Estimated by a model fitted to DFT

MoN (10$\bar{1}$0) (P6$_3$mc) on ZnSe$_2$ (100) (Pa$\bar{3}$)
functional: estimated r²SCAN+rVV10
remark: this method failed a lab check: work of separation
work of separation per unit area: 1.91 J m⁻²

CdS (10$\bar{1}$0) (P6$_3$mc) on NaHoS$_2$ (10$\bar{1}$4) (R$\bar{3}$m)
functional: estimated r²SCAN+rVV10
work of separation per unit area: 0.54 J m⁻²